Throughout this document, values are a machine-learned model's estimates of what the named functional would produce, not calculations or measurements. Some random noise has been added.

Result for a defect pair in rock-salt MgO with Br at a site normally held by O next to Au at an interstitial site, ML-estimated HSE06 level, neutral-pair binding energy (positive when the pair is more stable than its separate neutral parts): 2.83 eV.
Applied to Sb substituting for Ge at the Cr3Ge/Ge(111) interface (remark: an idealized interface), ML-estimated r2SCAN gives the interface segregation energy as -1.2 eV.
For a vacancy with three Sn on neighbouring lattice sites in germanium after capturing the Nb_i defect, the capture energy (drop in energy on adding one neutral interstitial to the neutral cluster) expected from ML-estimated HSE06 is about 2.1 eV.
Applied to a vacant site bordered by three Be in substitutional positions in Si (Fd-3m) (remark: all defects neutral), ML-estimated HSE06 gives the overall binding energy as 4.6 eV.
The pair dissociation energy (energy needed to split the neutral pair into isolated neutral defects) that ML-estimated HSE06 assigns to InGaZnO4 (P2/m) containing the Zr_i defect and one F atom in an interstitial position as nearest neighbours is 3.9 eV.
Within ML-estimated HSE06, the pair stabilization energy (energy saved by combining two neutral defects into a neutral complex) for a pair of adjacent defects in monolayer MoS2 comprising one Cr atom adsorbed on the sheet and an added Mn atom on top of the layer comes to 3.50 eV.
Modelling the Ba(110)/B-ended aluminium diboride-type VB2(0001) stack with an amount of H equivalent to 2.17 ML between the layers (remark: not checked against measurements) with ML-estimated r2SCAN, one finds that the work of adhesion (energy per area to part the interface into relaxed surfaces, leaving the impurity where the energy is lower) is 1.3 J/m².
What does ML-estimated HSE06 give for the complex binding energy (sum of the two neutral formation energies minus that of the neutral pair) of N at an interstitial site and substitutional Nb on the Zn site side by side in zinc-blende ZnTe? about 4.08 eV.
Here the relaxed interfacial work of separation for the interface between Au(111) and WO3(001) (monoclinic tungsten trioxide structure) containing S at a dose of 9.2e14 cm^-2 (remark: not checked against measurements) is given by ML-estimated r2SCAN as about 0.0 J/m2.
Evaluating the relaxed work of adhesion for the Ir(111)/OsO2(110) (rutile structure) junction incorporating an amount of B equivalent to 0.40 ML (remark: this method has passed no lab check, and failed one on pairs that react) with ML-estimated r2SCAN+rVV10 gives about 3.4 J/m².
The ML-estimated HSE06 functional places the neutral complex binding energy for the nearest-neighbour pair of the Sc_Si substitutional defect and one Bi atom in place of a host Si atom in SiGe at about 1.1 eV.
The table lists the ML-estimated HSE06 neutral complex binding energy for the 1NN complex of the Co-on-Si substitution with P at a site normally held by Si in SiGe, ordered as zinc blende (the real alloy is random) as 1.7 eV.
Density functional theory with ML-estimated r2SCAN+rVV10 puts the film-substrate work of separation (including relaxation, with the impurity remaining on the surface where it is more stable) for the Ru(0001)/rhombohedral perovskite-type LaAlO3(10-10) interface with S at a coverage of 0.46 ML (remark: this method failed a lab check: a work of adhesion's change between two substrates) at about 0.59 J/m2.
Based on ML-estimated HSE06, the binding energy (separated minus paired, all defects neutral) for the Ni adatom paired with an extra Al atom on the monolayer at nearest-neighbour distance in monolayer MoS2 is estimated at about 2.01 eV.
In the ML-estimated HSE06 description of the Fe_i defect held at a vacant site bordered by two Be in substitutional positions in Ge (Fd-3m), the interstitial binding energy (relative to the existing neutral cluster and a distant neutral interstitial, positive if bound) is about 2.61 eV.
Here the defect-pair binding energy (all species neutral, positive for attraction) for a pair of adjacent defects in monolayer WSe2 comprising an empty W lattice site and Ba on the W sublattice is given by ML-estimated HSE06 as about 1.4 eV.
For an interface holding B impurities at 1.2e15 cm⁻² between Bi(0001) and NiSi(111) (MnP structure) (remark: not checked against measurements), ML-estimated r2SCAN gives the relaxed separation work as 0.4 J/m2.
ML-estimated r2SCAN predicts the interfacial segregation energy for one Ag atom in an interstitial position at the junction of TiNiGa and Ge(110) (remark: an idealized interface) to be -1.8 eV.
